Estimates, from a fitted model

# ML-estimated elastic constant C11 [GPa]; ML-estimated formation energy [eV/atom]; ML-estimated thermal conductivity [W/(m K)]
Cr2.25Mo0.75Si 427, -0.31, 35.5
NiLiH3 136, -0.25, 46.7
CaGe3MoF18 46.2, -2.79, 1.69
Sn0.4Pb0.6 (Fm-3m, cubic) 55, -0.02, 24.5
Sm0.25La0.75 46.6, -0.05, 9.5
Se0.94S0.06 18.8, 0.03, 1.05
Ir0.27Re0.73 641, -0.22, 47.0
PrBiRh 136, -0.83, 5.1
CsKF2 57, -2.92, 1.23
Ge3Sb4 66, 0.03, 7.0
CdSi2Se5 45.9, -0.61, 1.26
RbHg3Br7 25.4, -0.85, 0.283
C0.95N0.05 357, 0.05, 83
BrTi 61, -1.08, 3.35
zirconium monoiodide 74, -0.89, 2.64
Ru0.98In0.02 535, -0.01, 87
SiHg5 55, 0.08, 11.3
MgTa2Pb3O9 165, -2.37, 1.46
Nd2CF2 182, -2.62, 2.87
MgAs 95, -0.59, 2.34
Mn2.43Fe0.47Ca0.12Al1.98Si2.55Ge0.45O12 298, -2.85, 3.74
Ir0.89Mn0.11 524, -0.08, 69
ErSbO4 295, -2.70, 5.6
AlNi2Fe 170, -0.34, 57
In0.03B0.97As 257, -0.12, 393
Hf6Pd1.1Al5.9 245, -0.54, 17.4
BTaTi 392, -0.66, 45.2
YbEr6Sb6 152, -1.19, 7.6
Mg0.0377Fe0.9053O 246, -1.52, 5.2
Na5Mg2Cl9 43.4, -2.17, 1.94
CsAg2GeBr5 31.4, -0.92, 0.319
Fe1.1Rh0.9 241, -0.14, 49.6